crystal & method & remark & band offset CBM(second layer) − CBM(first layer) [eV] \\
\hline
In$_{0.3125}$Al$_{0.6875}$As$_{0.1875}$P$_{0.8125}$/MgS on GaAs(110) & ML-HSE06 with spin–orbit coupling & this method failed a lab check & 0.4 \\
AlP/Ge$_{0.90625}$Sn$_{0.09375}$ on ZnS$_{0.75}$Te$_{0.25}$(110) & ML-HSE06 with spin–orbit coupling & this method failed a lab check & 0.1 \\
In$_{0.8125}$Ga$_{0.1875}$As$_{0.375}$P$_{0.625}$/Zn$_{0.5}$Mg$_{0.5}$Se$_{0.4375}$Te$_{0.5625}$ on InP(001) & ML-HSE06 with spin–orbit coupling & this method failed a lab check & 1.0 \\
In$_{0.5}$Al$_{0.5}$As$_{0.5}$Sb$_{0.5}$/Al$_{0.625}$Ga$_{0.375}$As$_{0.1875}$Sb$_{0.8125}$ on InAs$_{0.5}$P$_{0.5}$(001) & ML-HSE06 with spin–orbit coupling & this method failed a lab check & 0.4 \\